Surrogate-model predictions

monoclinic HfO2, (Be_Hf + Cu_i) complex by surrogate HSE06 hybrid DFT => binding energy for (Be_Hf-Cu_i)′ from Be_Hf′′ + Cu_i• (isolated defects minus complex) 1.85 eV